TlGe2S2 (room temperature) — ML-estimated linear thermal expansion coefficient: 30.7 10⁻⁶ K⁻¹
FeCd2H6 (room temperature) — ML-estimated linear thermal expansion coefficient: 28.3 10⁻⁶ K⁻¹
FeScS3 (room temperature) — ML-estimated linear thermal expansion coefficient: 10.2 10⁻⁶ K⁻¹
Ir2Se3 (room temperature) — ML-estimated linear thermal expansion coefficient: 10.6 10⁻⁶ K⁻¹